ML-r²SCAN+rVV10 gives ZnBe₇NiZr₈Cs₂Te₈ in P1 a bulk modulus B of 43.4 GPa. ML-DD-RSH-CAM gives a Fe atom occupying a Hf lattice site (Fe(Hf)) in Hf₃Ra₄O₁₀ in I4/mmm (remark: further charges may be stable) a (0/+) defect level above the top of the valence band of 1.12 eV. ML-r2SCAN meta-GGA predicts that amorphous Sn43Si22In21W14 oxide (remark: a learned potential made the glass) has a static dielectric constant ε_0 of 11.7. ML-r²SCAN+rVV10 predicts that PdOsK₂Cs₃Cl₁₁ in P1̄ has a hole effective mass of 11.7 m0. ML-r2SCAN meta-GGA gives OPt₃Al in C2/m a predicted band gap E_g of 0.00 eV. ML-r²SCAN+rVV10 gives ordered Mg₂.₅Zn₀.₅AgSbTe₂ in R3m a modulus of rigidity (G) of 17.5 GPa. ML-r²SCAN+rVV10 with HSE06 band edges predicts that the orthorhombic Ag₂SeO₄(011)/cubic Rb₂Se(110) interface has a hole barrier from Ag₂SeO₄ into Rb₂Se of -1.19 eV. ML-r2SCAN meta-GGA predicts that amorphous Co₀.₆₈Nb₀.₂Hf₀.₁₂ (remark: a learned potential made the glass; the modulus is about 15% above a fully relaxed glass's) has a Young's modulus of 144 GPa. ML-r²SCAN+rVV10 predicts that Fm-3m Cu(111) on Pnma BaCl2(100) (remark: this method failed a lab check) has a work of separation of 0.50 J/m2. ML-r²SCAN with HSE06 band edges predicts that an YAg contact on InP(001) (remark: this method failed a lab check) has an n-type Schottky barrier height of 0.01 eV. ML-HSE06 hybrid DFT predicts that the (100) surface of Al₂Ni₅O₈ in Pca2₁ (from the bulk band edges) has an ionization energy of 6.13 eV. ML-r²SCAN with HSE06 band edges predicts that a Gd atom occupying a Mg lattice site (Gd(Mg)) in TaMgLaSrO₆ in Pc (in the growth that favours it most) (remark: further charges may be stable) has an energy of defect formation with the Fermi level at the gap centre of -0.83 eV. ML-HSE06 hybrid DFT predicts that Au₃AgSr₂As₄ in P2/c has a predicted band gap E_g of 0.00 eV. ML-r2SCAN meta-GGA predicts that Y3Ga2Sn2 in C2/m has a modulus of rigidity (G) of 43.5 GPa. ML-r²SCAN+rVV10 gives Ba2VAs3 in Cmcm a Drude plasma energy ħΩ_p of 1.70 eV. ML-HSE06 hybrid DFT predicts that SrTi(BO3)2 in P-31c has a predicted band gap E_g of 4.56 eV.